R-3m AgScO2(01-12) on Fm-3m GeTe(100) by ML-r2SCAN+rVV10 with HSE06 band edges => conduction offset (film less substrate) 0.7 eV